These calculated values have been blurred a little, so none is exact

With approximate HSE06, we obtain for the first-neighbour pair formed by H at an interstitial site and a single H interstitial in zinc-blende GaP a binding energy of the pair in charge state 0 of 2.38 eV.